| Formula | Symmetry | Case | Theory | Remark | Result |
|---|---|---|---|---|---|
| monoclinic FeSiAu2O4 | P2/m, No. 10 | - | ML-DFT-HSE06 | - | optical refractive index 2.67 |
| HoZr7Ga8Fe8 | R3m | - | ML-DFT-r2SCAN | probably metallic, and in good metals electrons carry most of the heat | minimal lattice thermal conductivity (k_min) 0.97 W/(m·K) |
| hexagonal Ca6Pm4Sn3Se6O12 | P63/mmc, No. 194 | (10-10) surface plane | ML-r2SCAN+rVV10 | - | filled surface-state level above E_v 0.458 eV |
| tetragonal CuAlS2(110)/4H-CdBr2(0001) [4H polytype] heterojunction | - | - | ML-r2SCAN+rVV10 with HSE06 band edges | - | conduction band discontinuity ΔE_c (positive if higher in CuAlS2) 0.89 eV |